To the reader: each result here is what a machine-learned model estimates the named functional would give, not a calculation or measurement. Some random noise has been added.

Using ML-r2SCAN+rVV10, we find that the work of separation after relaxation for Sb(0001) deposited over 2.6 B atoms per square nanometre on wurtzite-type GaN(11-20) (remark: this method failed its lab check) is 0.6 J/m².
Note that the ML-r2SCAN relaxed work of separation (cost per unit area of detaching the film, with the impurity on the more favourable face) for an overlayer of Nb(110) on B-ended Ta2B(001) (CuAl2 structure) with 1 ML of Mg at the buried interface (remark: not checked against measurements) is about 2.8 J/m².
At the ML-r2SCAN+rVV10 level, the interfacial work of separation (both surfaces relaxed, impurity retained by the one that binds it more strongly) for Pt(111) deposited over 5.8e14 atoms/cm² of B on spinel-type MgGa2O4(001) (remark: this method failed a lab check: a work of adhesion's change between two substrates) is 2.07 J/m2.
For the Ag(001)-on-HfO2(210) (polar orthorhombic hafnia structure) interface carrying 12.3 Cl atoms per square nanometre (remark: this method failed a lab check: a work of adhesion's change between two substrates), the ML-r2SCAN+rVV10 relaxed film-substrate work of separation is about 0.9 J/m2.
